Machine-learning estimates, not calculations

ScSe(100) (Fm-3m) grown on Y$_{3}$Ge$_{5}$(001) (Fdd2) / surrogate r²SCAN+rVV10 / work of separation: 1.07 J/m²
AgLaOS(102) (P4/nmm) grown on Ba$_{3}$Nb$_{2}$O$_{8}$(01-12) (R-3m) / surrogate r²SCAN+rVV10 / work of separation: 0.93 J/m²
Ti$_{3}$AlN(100) (Pm-3m) grown on InSb(100) (F-43m) / surrogate r²SCAN+rVV10 (remark: this method failed a lab check: work of separation) / work of separation: 1.75 J/m²
LaZn(110) (Pm-3m) grown on BiVO$_{4}$(010) (C2/c) / surrogate r²SCAN+rVV10 (remark: this method failed a lab check: work of separation) / work of separation: 2.14 J/m²
PtSi(011) (Pnma) grown on FeNi(101) (P4/mmm) / surrogate r²SCAN+rVV10 / work of separation: 3.21 J/m²
La$_{2}$O$_{2}$S(0001) (P-3m1) grown on MgCN$_{2}$(01-12) (R-3m) / surrogate r²SCAN+rVV10 / work of separation: 0.65 J/m²
WN(10-10) (P-6m2) grown on NbB$_{2}$(10-11) (P6/mmm) / surrogate r²SCAN+rVV10 / work of separation: 1.87 J/m²
ZrAl$_{3}$(101) (I4/mmm) grown on Ti$_{2}$InN(0001) (P6$_{3}$/mmc) / surrogate r²SCAN+rVV10 / work of separation: 3.69 J/m²
LaCu$_{2}$(0001) (P6/mmm) grown on Zr(0001) (P6$_{3}$/mmc) / surrogate r²SCAN+rVV10 / work of separation: 3.4 J/m²
P-31m BaSb2O6(10-11) on R-3 ZnTiO3(10-14) / surrogate r²SCAN+rVV10 / work of separation: 1.22 J/m²
ScPt(110) (Pm-3m) grown on CuInS$_{2}$(110) (I-42d) / surrogate r²SCAN+rVV10 (remark: this method failed a lab check: work of separation) / work of separation: 1.75 J/m²
CoPt(001) (P4/mmm) grown on Cu$_{2}$O(110) (Pn-3m) / surrogate r²SCAN+rVV10 (remark: this method failed a lab check: work of separation) / work of separation: 2.43 J/m²
Nb$_{4}$O$_{5}$(201) (P4$_{2}$/nmc) grown on NbC(100) (Fm-3m) / surrogate r²SCAN+rVV10 / work of separation: 1.62 J/m²
VRh$_{3}$(100) (Pm-3m) grown on HfMo$_{2}$(100) (Fd-3m) / surrogate r²SCAN+rVV10 / work of separation: 5.38 J/m²
InTaO$_{4}$(010) covered by La(111) / surrogate r²SCAN+rVV10 (remark: this method failed a lab check: a work of adhesion's change between two substrates) / work of separation: 2.77 J/m²
ThSe(100) (Fm-3m) grown on LuPO$_{4}$(110) (I4$_{1}$/amd) / surrogate r²SCAN+rVV10 (remark: this method failed a lab check: work of separation) / work of separation: 0.78 J/m²
MgB4(100) (Pnma)/RbLaS2(0001) (R-3m) stack / surrogate r²SCAN+rVV10 / work of separation: 0.43 J/m²
Ni$_{3}$B(010) (Pnma) grown on MgTiO$_{3}$(0001) (R-3) / surrogate r²SCAN+rVV10 (remark: this method failed a lab check: work of separation) / work of separation: 2.08 J/m²
YbSi$_{2}$(10-11) (P6/mmm) grown on TiN(100) (Fm-3m) / surrogate r²SCAN+rVV10 / work of separation: 1.16 J/m²
FeAl$_{3}$Si$_{2}$(001) (Pbcn) grown on YbIn(100) (Pm-3m) / surrogate r²SCAN+rVV10 / work of separation: 2.38 J/m²
MgAg(100) (Pm-3m) grown on ZrRu(111) (Pm-3m) / surrogate r²SCAN+rVV10 / work of separation: 3 J/m²
I4/mmm WSi2(001) on Fm-3m Ca(110) / surrogate r²SCAN+rVV10 / work of separation: 2.6 J/m²
Bi$_{3}$Se$_{4}$(0001) (R-3m) grown on LiBr(110) (Fm-3m) / surrogate r²SCAN+rVV10 (remark: this method failed a lab check: work of separation) / work of separation: 0.21 J/m²
RbTmS$_{2}$(10-14) (R-3m) grown on LaYO$_{3}$(001) (Pnma) / surrogate r²SCAN+rVV10 / work of separation: 1.02 J/m²
YCuS$_{2}$(100) (Pnma) grown on Ag$_{2}$ZnSiS$_{4}$(010) (Pc) / surrogate r²SCAN+rVV10 / work of separation: 0.8 J/m²
Th(100) (Fm-3m) grown on SrSe(100) (Fm-3m) / surrogate r²SCAN+rVV10 (remark: this method failed a lab check: work of separation) / work of separation: 0.74 J/m²
NbIr$_{3}$(100) (Pm-3m) grown on NdHg(111) (Pm-3m) / surrogate r²SCAN+rVV10 / work of separation: 3.88 J/m²
Al(001) on MgF2(100) (rutile structure) / surrogate r²SCAN+rVV10 (remark: this method failed a lab check: a work of adhesion's change between two substrates) / work of separation: 0.22 J/m²
Ru$_{2}$Si(100) (Pnma) grown on TiSi$_{2}$(001) (Fddd) / surrogate r²SCAN+rVV10 / work of separation: 5.11 J/m²
W(100) (Pm-3n) grown on PmPo(100) (Fm-3m) / surrogate r²SCAN+rVV10 / work of separation: 2.42 J/m²
Nb$_{4}$O$_{5}$(100) (P4$_{2}$/nmc) grown on In(001) (I4/mmm) / surrogate r²SCAN+rVV10 / work of separation: 2.04 J/m²
I41/amd YSi2(001) on P4/nmm ZrSiSe(001) / surrogate r²SCAN+rVV10 / work of separation: 0.4 J/m²